Machine-learning estimates (not first-principles results).

| formula | symmetry | case | functional | remark | result |
|---|---|---|---|---|---|
| NbRh3 on ZnO(000-1) | - | - | ML-r²SCAN | - | interfacial energy 1.2 J/m² |
| Sr2Ti6O13 | C2/m | - | ML-r²SCAN | - | shear modulus of elasticity 64 GPa |
| Pt3Sb | Pm-3m | - | ML-r2SCAN, quasi-harmonic to first order | - | r2SCAN-calculated average linear thermal expansivity at room temperature 15 10⁻⁶/K |
| Ge0.13Si0.13Te0.5Se0.24 glass | - | - | ML-r2SCAN+D3 | a learned potential made the glass | per-atom formation energy -0.1 eV atom⁻¹ |
| glassy Co0.56Sc0.24B0.2 | - | - | ML-r²SCAN | a learned potential made the glass | mass density ρm 6.3 g/cm³ |
| Ba8ZrTi3Sn4O24 | P-1 | - | ML-r²SCAN | - | total (electronic + ionic) dielectric constant 38 |
| Sr2PbO4 | Imma | - | ML-r²SCAN | - | mean κ_lat at room temperature with no phonon–isotope scattering (r2SCAN phonon BTE) 6 W/(m·K) |
| SrMgO2 | P3121 | (10-11) surface | ML-r²SCAN | - | VBM depth below vacuum 3.7 eV |
| Nd2CoPdC | P4/mmm | - | ML-r²SCAN | - | plasma energy ħω_p 3.3 eV |
| Sb0.28Te0.42Se0.3 glass | - | - | ML-r2SCAN+rVV10 | a learned potential made the glass | Young's modulus 20 GPa |
| TiB2/3C-SiC (110) metal-semiconductor junction | - | - | ML-r2SCAN with HSE06 band edges | this method failed a lab check | Schottky barrier to the conduction band 0.6 eV |
| orthorhombic PtSi (011)/orthorhombic CsO (010) interface | - | - | ML-r2SCAN+rVV10 | this method failed a lab check | work of separation (WoS) 1.2 J/m² |
| GdIBr2 | C2/m | (001) surface | ML-r2SCAN+rVV10 | - | surface energy per unit area 0.1 J/m² |
| DyInO3 | R-3 | vacancy on the Dy sublattice | ML-r2SCAN with HSE06 band edges | further charges may be stable; 4f levels left out | transition level ε(0/−) measured from the VBM 1.5 eV |
| CrRh2Te4 | C2/m | - | ML-GGA-PBEsol | - | resistivity ρ at 300 K 94 μΩ-cm |
| amorphous Sb82Li18 oxide | - | - | ML-r²SCAN | a learned potential made the glass | total dielectric constant (electronic + ionic) 14 |